Values estimated by a neural network for materials that may not exist (not first-principles results).

Vacancy-mediated Ag self-diffusion in Ag1 H14 N5 O3 S14 (P2/c, No. 13) (ion charge: 1, path: the easiest) was studied in ML-r²SCAN+rVV10 on a learned potential's paths, where its migration energy ΔEm equals 1.12 eV.
Co2 Dy4 Ga2 Si4 Ti1 (Cm, No. 8) was studied in ML-GGA-PBEsol, where its electrical resistivity at 300 K equals 86 uOhm cm.
lithium indium disulfide (I-42d, No. 122) was studied in ML-r²SCAN, where its high-frequency dielectric constant ε∞ (r2SCAN) equals 4.61.
amorphous Al35Ge27La23Ta15 oxide was studied in ML-r²SCAN (remark: a learned potential made the glass), where its per-atom formation energy equals -2.98 eV atom⁻¹.